Estimates, from a fitted model

For each compound: ML-estimated direct gap [eV]; ML-estimated enthalpy of formation ΔH_f [eV/atom]; ML-estimated bulk modulus [GPa]; ML-estimated thermal conductivity [W/(cm K)]; ML-estimated mean atomic volume [Å³]
LiIn5S8, 2.39 -0.85 65 0.0239 22.0
Ga1.91Fe0.09O3, 4.32 -2.21 200 0.088 10.56
Cs2TeC2, 3.04 -0.30 18 0.0135 33.5
K4RbTi2Cl13, 3.30 -2.05 15 0.0070 27.4
Pr0.4Sm0.6N, 1.26 -1.71 140 0.0311 16.56
Cs0.4Rb1.6NaBiCl6, 4.58 -1.73 18 0.00456 31.1
Sr3In2S4O2, 3.05 -2.00 61 0.0147 21.8
TiCu4Te4, 1.08 -0.37 50 0.0170 23.3
Sr2S3, 2.83 -1.90 48 0.0198 25.5
Cd0.71Pt0.29Se, 1.39 -0.54 56 0.0133 24.7
Rb2NiC2, 2.13 0.03 31 0.0223 24.9
TaBiPdO6, 2.18 -1.75 150 0.0296 12.92
KGeBr3 (Pnma), 3.20 -1.21 13 0.0051 32.9
Co2CdO4, 2.48 -1.35 210 0.078 10.40
ScFe2O4, 1.22 -2.38 150 0.055 11.46
Li10Pt3S2O17, 3.63 -1.79 75 0.0238 10.17
GeBrCl, 3.59 -0.78 17 0.0101 27.8
Sn0.45Ge0.55Se, 1.01 -0.38 37 0.0093 24.8
Li3AsSe3, 2.34 -0.94 24 0.0110 21.3
Ni2P2WO10, 3.70 -2.11 110 0.0349 11.16
SrTbCuSe3, 2.23 -1.75 52 0.0127 24.4
ZnScTlSe3, 1.78 -1.18 39 0.0089 24.7
rhombohedral Ag2BiBr5 (R-3m, No. 166), 2.59 -0.61 21 0.00252 29.8
AgRb2, 1.70 0.07 6.2 0.207 53.1